These calculated values have been blurred a little, so none is exact.

With exchange and correlation described by approximate hybrid DFT (HSE06), the binding energy (positive if they attract) (F_O(-1) + Si_Y(-1) → F_O–Si_Y(-2)) for a fluorine–silicon defect pair (F_O–Si_Y) in cubic Y2O3 is about 0.7 eV.
According to approximate DFT (r2SCAN), the migration barrier (along [0 1 0]) for Ag_i migration in YF3 (Pnma, orthorhombic, orthorhombic, q = +1) equals about 0.8 eV.
The entry for a substitutional phosphorus impurity at the a-Ti0.33(Si,Ge)0.67-on-Si0.5Ge0.5 contact (sample 2, atomic plane 5, Si site 1, first shell of 2 Ge and 2 Si) records the approximate HSE06 (Ansatz, unrelaxed) shift of the electron barrier as about -1.21 eV.
For reference, the approximate hybrid DFT (HSE06) binding energy (positive if they attract) (In_Ga(0) + v_As(-1) + e⁻ → In_Ga–v_As(-2)) for an indium–vacancy defect pair (In_Ga–Va_As) in GaAs (remark: v_As can rearrange into a lower defect) is 0.88 eV.
The approximate r2SCAN+rVV10 functional places the work of separation for a hexagonal V2AlC(0001)/cubic LuS(100) stack at 2.9 J/m².
The approximate DFT (r2SCAN) number for the energy relative to the main interface site (as an interstitial, in the interface) of O in an interfacial interstitial site of the GaAs/Ge(110) heterostructure (1.46 x 10^14 cm^-2) is 0.00 eV.
The segregation energy (from the interior of In0.5Al0.5P) that approximate DFT (r2SCAN) assigns to Zn in place of Al, Ga or In at the interface of In0.5Al0.5P on In0.5Ga0.5P(001) (0.78×10¹⁴ per cm²) is about -0.19 eV.
Q: What is the approximate r2SCAN (VASP, relaxed) shift of the electron barrier for As for Si in plane 2 (site 3, with 2 Ge and 2 Si as neighbours) at a contact of amorphous Ti0.50(Si,Ge)0.50 on Si0.5Ge0.5, wide sample 6? A: -0.23 eV.
The approximate hybrid DFT (HSE06) prediction for the segregation energy (from the interior of Si) of As in place of Ge or Si at the interface of Si0.75Ge0.25 on Si(110) (1.19×10¹⁴ per cm²) (remark: the alloy is an ordered stand-in) is about -0.1 eV.
Q: What is the approximate DFT (r2SCAN) transition level above valence band (0/-1) for O on S's site next to Re on Mo's site in 2H-MoS2 (P63/mmc) (remark: at or just beyond a band edge in HSE06)? A: 1.54 eV.
We report the approximate PBE0 transition level above valence band (+1/0) for a lanthanum–zirconium defect pair (La_Hf–Zr_Hf) in polar orthorhombic HfO2 (Pca21, orthorhombic) (remark: the host may rearrange around La_Hf–Zr_Hf(+1)) as about 0.97 eV.
Approximate hybrid DFT (HSE06) | a silicon–carbon defect pair (Si_C–C_i) in 4H-SiC (P63mc, hexagonal) (remark: Si_C–C_i(+2) has rearranged away from the named sites) | transition level below conduction band (+2/0) | 0.97 eV
Approximate HSE06 with spin–orbit coupling | In0.4375Al0.1875Ga0.375As/InP, (001) orientation, at the in-plane lattice constant of InP | electron barrier from the first layer into the second | about 0.0 eV
Property: energy relative to the main interface site (in place of In, in the second atomic layer of In0.5Al0.5As); system: Ge in place of Al or In at the interface of In0.5Al0.5As on InP(001) (1.43×10¹⁴ per cm²); approximate hybrid DFT (HSE06) value: about 0.01 eV.
Result for Ge migration by the interstitial mechanism in HfSiO4 (I41/amd, zircon-type, charge 0) (remark: The lowest form's or the saddle's largest moves, in the smaller cell and then in HSE06, add up to over 0.8 Å, so HSE06's value is less sure), approximate hybrid DFT (HSE06) level, migration barrier (along [0 0 1]): 0.47 eV.
Using approximate DFT (r2SCAN), we find that the segregation energy (from the interior of Si) for Se substituting for Si at the interface between GaP and the Si(001) substrate (1.69 x 10^14 cm^-2) is about -0.2 eV.
Q: What is the approximate DFT (r2SCAN) activation energy of diffusion for diffusion of copper-site palladium via copper vacancies in Cu? A: 2.94 eV.
